CuZn3O4(1 1 0) surface (No. 31), from the bulk band edges
functional: ML-HSE06
ionization potential: 6.66 eV

a-Cu3Mo
functional: ML-r2SCAN
remark: a learned potential made the glass
formation energy: 0.25 eV/atom

PbSnTa4O12 (No. 173)
functional: ML-HSE06
electronic permittivity: 4.91

Sc4SiS2(1 3 0) surface (No. 63)
functional: ML-r²SCAN+rVV10
work function: 3.45 eV

InGeSe (R-3m), N on Se's site
functional: ML-HSE06
remark: further charges may be stable
transition level above valence band (0/-1): 0.05 eV

Zn2TaN3 (P63mc)
functional: ML-r2SCAN
hole mass: 1.44 m_e

Mo3Ti(0001) surface (No. 194)
functional: ML-r2SCAN
adsorption energy of CH3 by r2SCAN: -0.20 eV

Sc3Cr2Si6NiMo8 (No. 139)
functional: ML-r2SCAN
bulk modulus: 183 GPa

CdHgTe2 (No. 156), substitutional silver impurity at the cadmium site, defect formation energy minimized over growth conditions
functional: ML-r²SCAN+rVV10 with HSE06 band edges
remark: further charges may be stable
formation energy with Fermi level in mid gap: 0.31 eV

interface of Ba0.5Sr0.5ZrO3 with BaSn0.5Ge0.5O3 grown on SrHfO3(001)
functional: an ML model of a dielectric-dependent hybrid with spin–orbit coupling
remark: this method failed a lab check
hole barrier from the first layer into the second: -0.40 eV

Tm3Ge4Ir3Pd (No. 111)
functional: ML-r2SCAN
shear modulus: 44.5 GPa

zirconium tritelluride/zinc oxide (0001) contact
functional: ML-r²SCAN with HSE06 band edges
remark: this method failed a lab check
electron barrier: -0.77 eV

Y2GaSbO7 (Imma), N on O's site
functional: ML-r²SCAN with HSE06 band edges
remark: further charges may be stable
transition level above valence band (0/-1): 1.75 eV

Pb12Ra3BaO16 (No. 50)
functional: ML-r2SCAN
mean lattice thermal conductivity with one isotope of each element at 300 K by the Boltzmann equation in r2SCAN: 1.03 W/(m K)

non-crystalline Ba–Si–Ge–O (14.1 at.% Ba, 13.3 at.% Si, 10.6 at.% Ge and 62 at.% O)
functional: ML-r²SCAN+rVV10
remark: a learned potential made the glass
Young's modulus: 52.2 GPa

TlFeCr2O8 (C2/m)
functional: ML-r²SCAN+U
remark: without LO-TO splitting
top optical phonon: 1000 cm⁻¹